Estimates, from a fitted model

Columns: ML-estimated coefficient of thermal conductivity [W/(m K)]; ML-estimated highest zone-centre phonon frequency [cm⁻¹]; ML-estimated polycrystalline Young's modulus [GPa]; ML-estimated heat of formation [eV/atom]
TmAgS2: 1.1, 290, 66, -1.52
I3AsSeF6: 0.9, 638, 15.4, -1.33
Ca2InO3F: 3.9, 670, 131, -2.99
Rb6Tl2AsBr3Cl12: 0.37, 332, 14.5, -1.50
Cd0.98Be0.02Te: 3.3, 240, 38.4, -0.49
ZnNiBi: 40, 188, 88, -0.13
RbLiNiS2: 1.8, 450, 38.7, -1.04
CrOF: 8, 685, 181, -2.65
BaSnS3: 1.0, 342, 68, -1.36
NaGd(WO4)2: 2.9, 904, 99, -2.68
Ba0.95Sr0.05S (#62): 2.9, 207, 64, -2.39
Hg3Si2Te6: 0.64, 435, 32.1, -0.16
ZnSnP0.3As1.7: 2.5, 329, 84, -0.25
MgAg2Ge0.85Si0.15Se4 (#82): 0.47, 357, 40.5, -0.54
La2Zr2Se7: 0.8, 247, 77, -1.88
PS5: 2.5, 657, 17.5, -0.17